These calculated values have been blurred a little, so none is exact

Ti replacing a Zr atom paired with an extra, interstitial O atom in monoclinic ZrO2 (space group P21/c) was studied in approximate HSE06 (remark: the host may rearrange around Ti_Zr–O_i(-3)), where its -2/-3 ionization level above the VBM equals 4.26 eV.

C on O's site next to Si on Hf's site in monoclinic HfO2 was studied in approximate HSE06, where its transition level for +4/+3 relative to the VBM equals 2.85 eV.